# Approximate values from a learned model for materials that may not exist (not simulated directly)

Within ML-r2SCAN+rVV10 with HSE06 band edges, NbGa3(101) on top of Cu2MgSiSe4(010) (remark: this method failed a lab check) is found to have an electron barrier of 0.94 eV.
Ag vacancy in KAg3Te2 (C2/m) was studied in ML-HSE06 (remark: further charges may be stable), where its transition level above valence band (0/-1) equals 0.02 eV.
Er1 H1 O1 S1 (P21/m, No. 11) was studied in ML-r2SCAN+rVV10, where its bulk modulus equals 80 GPa.
Hg1 Pd1 (P63/mmc, No. 194) was studied in ML-r2SCAN, where its bulk modulus equals 107 GPa.
Within ML-r2SCAN+rVV10, BaYCuTeS2 (Cmcm) (remark: without LO-TO splitting) is found to have a highest zone-center phonon frequency of 284 cm⁻¹.
Within ML-r2SCAN with hybrid band edges, the Ge0.7Hf0.3O2.15/4H-SiC interface (remark: a learned potential made the glass; this method failed a lab check) is found to have an electron barrier of 0.42 eV.
Within ML-r2SCAN+rVV10, without spin-orbit coupling, over all directions, Rb3VTeSe3 (Pnma) is found to have a mean electron effective mass of 3.1 electron masses.
O9 Sm2 W2 (C2/m, No. 12) was studied in ML-r2SCAN and HSE06, where its electronic permittivity equals 4.39.
Within ML-r2SCAN+rVV10, Pt3 Te26 (C2/m, No. 12) is found to have a predicted band gap of 0.00 eV.
Au(100) grown on VIr3(100) was studied in ML-r2SCAN+rVV10 (remark: this method failed a lab check), where its work of separation equals 3.86 J/m².
Within ML-r2SCAN+rVV10 with HSE06 band edges, an O interstitial (O_i) in lanthanum oxybromide (LaOBr) (P4/nmm, No. 129) (in the growth regime where the defect forms most readily) (remark: further charges may be stable) is found to have a formation energy with Fermi level in mid gap of 2.12 eV.
Within ML-r2SCAN+rVV10, amorphous As45In28Se27 (remark: a learned potential made the glass) is found to have a density of 5.49 g/cm³.
Within ML-r2SCAN, a neutral Se vacancy in CuTaSe3 (Pnma) (Se-rich) is found to have a formation energy of 2.43 eV.
Within ML-r2SCAN, the Be4B/AlGaN2(000-1) interface is found to have an interface energy of -0.32 J/m².
B3 Ge1 Pd9 Ru3 Ti2 (P-6m2, No. 187) was studied in ML-r2SCAN, where its plasma frequency equals 2.75 eV.
Within ML-r2SCAN+rVV10, amorphous C0.87H0.13 (mass density 2.482 g cm⁻³) (remark: a learned potential made the glass) is found to have a formation energy of 0.50 eV/atom.
Within ML-r2SCAN, Na6 Pt2 Rh1 Te1 Ti1(01-12) (R-3m, No. 166) is found to have a work function of 2.33 eV.
Within ML-r2SCAN+rVV10, R-3 ZnGeO3(0001) on P6/mmm AlB2(0001) (remark: this method failed a lab check) is found to have a work of separation of 1.00 J/m².
BAsO4 (I41md) was studied in ML-r2SCAN, where its electronic permittivity by r2SCAN equals 3.93.
Within ML-r2SCAN+rVV10, a neutral vacancy on the Ga sublattice (VGa) in Ga4 Ge4 Sr3 (Immm, No. 71) (under gallium-rich conditions) is found to have a formation energy of -0.01 eV.
The (10-10) surface of BaGa2Sb2O7 (R32) was studied in ML-r2SCAN, where its ionization potential equals 5.80 eV.
Nb8 Pt1 Ta1 V8 W2 (P31m, No. 157) was studied in ML-r2SCAN, where its plasma frequency equals 3.97 eV.
Within an ML model of a dielectric-dependent hybrid+SOC, a β-Ga0.75Al1.25O3/β-Al0.75In0.5Ga0.75O3 heterostructure, coherently strained to (−201)-oriented β-Al1.5In0.25Ga0.25O3 (remark: this method failed a lab check) is found to have a hole barrier from the first layer into the second of -0.65 eV.
Within ML-r2SCAN+rVV10, CaAl4O7(110) grown on BP(110) (remark: this method failed a lab check) is found to have a work of separation of 1.57 J/m².
Ni1 Pd2 Sc3 (P4/nmm, No. 129) was studied in ML-r2SCAN, where its predicted band gap equals 0.00 eV.
PtCrO2 (P63/mmc) was studied in ML-r2SCAN, where its predicted band gap equals 0.00 eV.
a Ga0.6875In0.3125As/AlSb0.0625As0.9375 heterostructure, coherently strained to (001)-oriented GaAs0.75Sb0.25 was studied in ML-HSE06+SOC (remark: this method failed a lab check), where its hole barrier from the first layer into the second equals 0.43 eV.
SiS2(010) grown on Y6WO12(10-11) was studied in ML-r2SCAN+rVV10 (remark: this method failed a lab check), where its work of separation equals 0.47 J/m².
Within ML-HSE06+SOC, a Cd0.75Zn0.25Se/AlSb0.875As0.125 heterostructure, coherently strained to (001)-oriented InP (remark: this method failed a lab check) is found to have an electron barrier from the first layer into the second of 0.95 eV.
Within ML-r2SCAN+rVV10, amorphous K80Ta11Si5La4 oxide (remark: a learned potential made the glass) is found to have a density of 3.86 g/cm³.
ScAlN2(110) [wurtzite (10-10)]/TiO2(110) (P42/mnm) was studied in ML-r2SCAN+rVV10 with HSE06 band edges, where its valence offset (film less substrate) equals 1.48 eV.
Within ML-PBEsol+U, americium oxychloride (AmOCl) (P4/nmm, No. 129) is found to have a static dielectric constant of 17.0.